Estimates, from a fitted model

For each compound: ML-estimated highest optical mode frequency [cm⁻¹]; ML-estimated melting point [kelvins]; ML-estimated enthalpy of formation from the elements [eV/atom]
Bi1 La1 O9 S2, 1190 1157 -2.07
O8 Ti1 W2 (P213), 1048 1574 -2.47
Ni1 O7 Si2 Sr2, 1033 1960 -3.01
C2 O2 Zn1, 1935 993 -0.88
Ge1 Nd1 Zn1, 239 1640 -0.75
Al1 Sb1 Se2, 353 1063 -0.67
RbInIr2, 266 1427 0.01
Na2CoS2O8, 1187 982 -1.82
Cu1 P12 (P6/mmm), 575 781 -0.07
Cu0.84Mn0.16Se, 255 1034 -0.28
C2 Rb1 Rh1, 1869 1170 0.08
O14 P3 Tb3, 1113 1725 -3.22
Sm2ZnWSe2S4, 378 1563 -1.48
P21/c SrLiGaO3, 764 1649 -2.62
F1 Rh1 Se1 (P3m1), 392 1187 -1.06
Cu1 Mn1 O6 Y2, 649 1813 -2.76
Ag2 Cl6 Zr1, 317 738 -1.48
Nb4 O13 Sc2, 874 2000 -3.18
InCd0.992Bi0.008, 102 413 -0.04
Fm-3m Mn0.616Mg0.264Ni2.01Sb, 274 1285 -0.32
Bi2 Cl3 Cr3 O6, 698 1369 -1.79
ordered Cs0.5Rb0.5Cl, 125 895 -2.27
K3Mn2O4, 639 1306 -1.87
Ag3 Nb6 O19 V1, 938 1381 -2.38
Sr2Fe0.91Ni0.09TeO6, 760 1771 -2.33
ZrO1.7S0.3, 680 2445 -3.53
BrCl (bromine monochloride), 414 219 -0.12
Hf0.14Zr0.86SiO4, 1015 2169 -3.53
SrSn(SO4)2, 1166 1134 -2.03
As1 O4 Pd2, 809 1222 -1.05
GaP0.5Sb0.5, 357 1145 -0.35
Fm-3m GdAg0.1H1.86O0.02, 1157 1389 -0.69